Values estimated by a neural network for real and hypothetical materials:

Sr$_{2}$CaCo$_{4}$NiPd$_{9}$ (Pmm2, No. 25) was studied in ML-DFT (r2SCAN), where its bulk modulus equals 105 GPa. FrH (Pm-3m) was studied in ML-r2SCAN+rVV10, where its bulk modulus equals 13.8 GPa. CrIrRuO$_{5}$ (R$\bar{3}$, No. 148) was studied in ML-r2SCAN+U, where its bulk modulus equals 254 GPa. Within ML-DFT (r2SCAN), SrCdB$_{8}$O$_{14}$ (Pm, No. 6) is found to have a bulk modulus of 101 GPa. Within ML-r2SCAN+U, RbTaCuOsO6 (R-3) is found to have a bulk modulus of 66 GPa. Cr$_{3}$GaGe (Pm$\bar{3}$m, No. 221) was studied in ML-DFT (r2SCAN), where its bulk modulus equals 91 GPa. Co$_{2}$CuAgPt$_{12}$ (R$\bar{3}$m, No. 166) was studied in ML-DFT (r2SCAN), where its bulk modulus equals 238 GPa. Within ML-r2SCAN+rVV10, C$_{4}$Sc$_{2}$KN$_{3}$O (P2$_{1}$/c, No. 14) is found to have a bulk modulus of 59 GPa. Within ML-DFT (r2SCAN), RuGe$_{2}$ (C2/m, No. 12) is found to have a bulk modulus of 160 GPa. Within ML-DFT (r2SCAN), ScZn$_{2}$ (R$\bar{3}$, No. 148) is found to have a bulk modulus of 87 GPa. Ti$_{4}$Ge$_{8}$Mo$_{2}$W$_{2}$N$_{17}$ (Pmma, No. 51) was studied in ML-DFT (r2SCAN), where its bulk modulus equals 165 GPa. TiTa$_{3}$C (Pmn2$_{1}$, No. 31) was studied in ML-DFT (r2SCAN), where its bulk modulus equals 213 GPa. InPd$_{3}$Ru$_{28}$ (I$\bar{4}$m2, No. 119) was studied in ML-DFT (r2SCAN), where its bulk modulus equals 300 GPa. Th$_{5}$Ni$_{2}$ (C2/c, No. 15) was studied in ML-DFT (r2SCAN), where its bulk modulus equals 68 GPa. Within ML-DFT (r2SCAN), Hf$_{6}$Ta$_{3}$InC$_{8}$Sb$_{2}$ (P$\bar{3}$m1, No. 164) is found to have a bulk modulus of 136 GPa. Within ML-DFT (r2SCAN), La$_{3}$MnO (Pm$\bar{3}$m, No. 221) is found to have a bulk modulus of 59 GPa. Within ML-DFT (r2SCAN), orthorhombic ZrMnCo4Ge2 (Pmc2_1) is found to have a bulk modulus of 166 GPa. Sc$_{4}$Ag$_{3}$Au (P4/mmm, No. 123) was studied in ML-DFT (r2SCAN), where its bulk modulus equals 95 GPa. NbAl$_{2}$Ir (P4/mmm, No. 123) was studied in ML-DFT (r2SCAN), where its bulk modulus equals 193 GPa. Within ML-DFT (r2SCAN), RaLaZnRuO$_{6}$ (Cmc2$_{1}$, No. 36) is found to have a bulk modulus of 137 GPa. Within ML-DFT (r2SCAN), Ta$_{3}$CaO$_{6}$ (R$\bar{3}$, No. 148) is found to have a bulk modulus of 149 GPa. Within ML-DFT (r2SCAN), ZrClBr (Cm, No. 8) is found to have a bulk modulus of 24.2 GPa. Hf$_{9}$Zr$_{6}$Be$_{8}$B$_{12}$Os$_{5}$ (Pmmm, No. 47) was studied in ML-DFT (r2SCAN), where its bulk modulus equals 208 GPa. Mg3BiS2 (P-3m1) was studied in ML-r2SCAN+rVV10, where its bulk modulus equals 62 GPa.